ML-r2SCAN+rVV10 gives SrLaTe2F (space group R-3m) (T = 300 K) a lattice thermal conductivity κ_pure of isotopically pure material of 2.48 W/m·K.

ML-r2SCAN+rVV10 gives sodium magnesium selenide (Na2MgSe2) (space group Ibam) (T = 300 K) a lattice thermal conductivity κ_pure of isotopically pure material of 1.32 W/m·K.

ML-r2SCAN+rVV10 predicts that Sr6Te3SeS2 (space group C2/m) (at 300 K) has a lattice thermal conductivity κ_pure of isotopically pure material of 4.6 W/m·K.

ML-DFT-r2SCAN gives K8Te3WS16 (space group C2/c) (temperature: 300) a r2SCAN-BTE orientationally averaged lattice thermal conductivity at 300 K in the isotopically pure limit of 0.39 W/m·K.

ML-r2SCAN+U gives Fe3TeO6 (space group R-3) (T = 300 K) a lattice thermal conductivity κ_pure of isotopically pure material of 4.7 W/m·K.

ML-DFT-r2SCAN gives zinc scandium indium oxide (Zn3ScInO6) (space group R3m) (T = 300 K) a lattice thermal conductivity κ_pure of isotopically pure material of 21.3 W/m·K.

ML-r2SCAN+rVV10 predicts that Cd2GaTe3Br (space group P21) (temperature: 300) has a r2SCAN-BTE orientationally averaged lattice thermal conductivity at 300 K in the isotopically pure limit of 1.26 W/m·K.

ML-DFT-r2SCAN gives SrTiO3 (STO) (space group Pnma) a r2SCAN-BTE orientationally averaged lattice thermal conductivity at 300 K in the isotopically pure limit of 3.3 W/m·K.

ML-DFT-r2SCAN predicts that zinc molybdenum barium sulfide (Zn2Mo3BaS8) (space group R-3m) (T = 300 K) has a lattice thermal conductivity κ_pure of isotopically pure material of 4.5 W/m·K.

ML-DFT-r2SCAN gives K2MgSiTeS3 (space group Cm) (T = 300 K) a lattice thermal conductivity κ_pure of isotopically pure material of 1.11 W/m·K.

ML-r2SCAN+U gives CoSnF6 (space group R-3) (at 300 K) a lattice thermal conductivity κ_pure of isotopically pure material of 5.4 W/m·K.

ML-DFT-r2SCAN gives Mg2HfO4 (space group Pmna) (at 300 K) a lattice thermal conductivity κ_pure of isotopically pure material of 7.5 W/m·K.

ML-DFT-r2SCAN gives K3NaZn8Ga4Te16 (space group P-6m2) a r2SCAN-BTE orientationally averaged lattice thermal conductivity at 300 K in the isotopically pure limit of 0.81 W/m·K.

ML-r2SCAN+U predicts that bismuth barium zirconium oxide (Bi2BaZrO6) (space group P21/c) (T = 300 K) has a lattice thermal conductivity κ_pure of isotopically pure material of 1.24 W/m·K.

ML-DFT-r2SCAN gives Si3N4 (silicon nitride) (space group P3) (temperature: 300) a r2SCAN-BTE orientationally averaged lattice thermal conductivity at 300 K in the isotopically pure limit of 144 W/m·K.

ML-DFT-r2SCAN predicts that platinum gold tantalum telluride (Pt2AuTaTe4) (space group P21) (temperature: 300) has a r2SCAN-BTE orientationally averaged lattice thermal conductivity at 300 K in the isotopically pure limit of 2.26 W/m·K.

ML-DFT-r2SCAN gives RaCO3 (space group Pn-3) a r2SCAN-BTE orientationally averaged lattice thermal conductivity at 300 K in the isotopically pure limit of 1.37 W/m·K.

ML-DFT-r2SCAN gives thulium silver selenide (TmAgSe2) (space group P212121) (T = 300 K) a lattice thermal conductivity κ_pure of isotopically pure material of 0.81 W/m·K.

ML-r2SCAN+rVV10 gives beryllium gallium telluride (BeGa2Te4) (space group I-4) a r2SCAN-BTE orientationally averaged lattice thermal conductivity at 300 K in the isotopically pure limit of 8.1 W/m·K.

ML-DFT-r2SCAN predicts that K2HVO4 (space group Cmc21) (T = 300 K) has a lattice thermal conductivity κ_pure of isotopically pure material of 0.93 W/m·K.

ML-DFT-r2SCAN predicts that yttrium indium tungsten nitride (Y3In2W2N9) (space group C2/c) (T = 300 K) has a lattice thermal conductivity κ_pure of isotopically pure material of 3.8 W/m·K.

ML-DFT-r2SCAN gives Ba6ScAlInSb7 (space group C2221) a r2SCAN-BTE orientationally averaged lattice thermal conductivity at 300 K in the isotopically pure limit of 0.98 W/m·K.

ML-DFT-r2SCAN predicts that zinc tin titanium arsenide (Zn2SnTiAs4) (space group I-42m) (T = 300 K) has a lattice thermal conductivity κ_pure of isotopically pure material of 11.5 W/m·K.

ML-r2SCAN+rVV10 gives BiGeTe3 (space group R-3) (temperature: 300) a r2SCAN-BTE orientationally averaged lattice thermal conductivity at 300 K in the isotopically pure limit of 1.89 W/m·K.

ML-r2SCAN+rVV10 predicts that K4ScTlSnS6 (space group P-43n) (T = 300 K) has a lattice thermal conductivity κ_pure of isotopically pure material of 0.57 W/m·K.

ML-DFT-r2SCAN predicts that Cs3P6N11 (space group R-3c) (T = 300 K) has a lattice thermal conductivity κ_pure of isotopically pure material of 4.3 W/m·K.

ML-DFT-r2SCAN predicts that As2Te2O9 (space group Cc) (T = 300 K) has a lattice thermal conductivity κ_pure of isotopically pure material of 2.67 W/m·K.

ML-DFT-r2SCAN predicts that RbPb4(AsO4)3 (space group R3c) (T = 300 K) has a lattice thermal conductivity κ_pure of isotopically pure material of 0.62 W/m·K.

ML-DFT-r2SCAN predicts that radium calcium nitride (RaCa2N2) (space group Cm) (T = 300 K) has a lattice thermal conductivity κ_pure of isotopically pure material of 2.49 W/m·K.

ML-DFT-r2SCAN gives sodium iridium oxide (Na3IrO4) (space group Cmmm) a r2SCAN-BTE orientationally averaged lattice thermal conductivity at 300 K in the isotopically pure limit of 7.7 W/m·K.

ML-r2SCAN+rVV10 predicts that yttrium aluminum telluride (YAlTe3) (space group Cc) (T = 300 K) has a lattice thermal conductivity κ_pure of isotopically pure material of 1.06 W/m·K.

ML-r2SCAN+rVV10 predicts that ZnKAsSe3S (space group P1) (T = 300 K) has a lattice thermal conductivity κ_pure of isotopically pure material of 0.63 W/m·K.